Compound & Method & Remark & Electron barrier [eV] \\
\hline
monolayer PdSe2 on ZrSiTe & ML-r2SCAN+rVV10 with HSE06 band edges & this method failed a lab check & 1.24 \\
1L-BiOBr/As(0001) interface & ML-r2SCAN+rVV10 with HSE06 band edges & this method failed a lab check & -0.14 \\
1L-WSe$_{2}$/TaN(110) interface & ML-r2SCAN+rVV10 with HSE06 band edges & this method failed a lab check & 0.54 \\
monolayer ZrS2 on VS2 & ML-r2SCAN+rVV10 with HSE06 band edges & this method failed a lab check & 0.59 \\
monolayer MoS2 on TiSe2 & ML-r2SCAN+rVV10 with HSE06 band edges & this method failed a lab check & 1.24 \\
monolayer ZrSe3 on Cu(100) & ML-r2SCAN+rVV10 with HSE06 band edges & this method failed a lab check & 0.27 \\
1L-ZrS$_{2}$/ZrN(100) interface & ML-r2SCAN+rVV10 with HSE06 band edges & this method failed a lab check & 0.29 \\
1L-WSSe (S side down)/Fe(100) interface & ML-r2SCAN+rVV10 with HSE06 band edges & this method failed a lab check & 0.44 \\
1L-Bi$_{2}$Te$_{3}$/Pd(110) interface & ML-r2SCAN+rVV10 with HSE06 band edges & this method failed a lab check & -0.34 \\
1L-SnO/TaS$_{2}$ interface & ML-r2SCAN+rVV10 with HSE06 band edges & this method failed a lab check & 3.28 \\
1L-BiOI/Fe(100) interface & ML-r2SCAN+rVV10 with HSE06 band edges & this method failed a lab check & -0.70 \\
1L-PtTe$_{2}$/Y(0001) interface & ML-r2SCAN+rVV10 with HSE06 band edges & this method failed a lab check & 0.98 \\
1L-Bi$_{2}$Se$_{3}$/Cd(0001) interface & ML-r2SCAN+rVV10 with HSE06 band edges & this method failed a lab check & -0.87 \\
1L-SnO/IrO$_{2}$(110) interface & ML-r2SCAN+rVV10 with HSE06 band edges & this method failed a lab check & 2.24 \\
1L-ZrNCl/VN(100) interface & ML-r2SCAN+rVV10 with HSE06 band edges & this method failed a lab check & 0.09 \\
monolayer BiOI on graphite & ML-r2SCAN+rVV10 with HSE06 band edges & this method failed a lab check & -0.15 \\